Sc$_6$Co$_5$Zn (Immm, no. 71) was studied in ML-DFT (r2SCAN), where its absorption cross section per unit volume of a small sphere in water from 400 to 700 nm equals 13.8 μm²/μm³.
YSc$_2$Re$_8$Ru$_2$Rh (I$\bar{4}$, no. 82) was studied in ML-DFT (r2SCAN), where its absorption cross section per unit volume of a small sphere in water from 400 to 700 nm equals 9.6 μm²/μm³.
Ca$_2$GePd$_5$ (Cmcm, no. 63) was studied in ML-DFT (r2SCAN), where its absorption cross section per unit volume of a small sphere in water from 400 to 700 nm equals 20.6 μm²/μm³.
Within ML-DFT (r2SCAN), Al$_5$Ga (P4/mmm, no. 123) is found to have an absorption cross section per unit volume of a small sphere in water from 400 to 700 nm of 2.25 μm²/μm³.
Within ML-DFT (r2SCAN), Ni$_2$AuIn$_2$ (P4/mbm, no. 127) is found to have an absorption cross section per unit volume of a small sphere in water from 400 to 700 nm of 15.5 μm²/μm³.
Within ML-r2SCAN+rVV10, LaInBi$_2$O$_2$ (P$\bar{1}$, no. 2) is found to have an absorption cross section per unit volume of a small sphere in water from 400 to 700 nm of 16.9 μm²/μm³.
Within ML-DFT (r2SCAN), Ru$_2$Y$_5$Ge (Pbam, no. 55) is found to have an absorption cross section per unit volume of a small sphere in water from 400 to 700 nm of 13.8 μm²/μm³.
SrAlIn$_2$GePt$_6$ (P2, no. 3) was studied in ML-DFT (r2SCAN), where its absorption cross section per unit volume of a small sphere in water from 400 to 700 nm equals 16.7 μm²/μm³.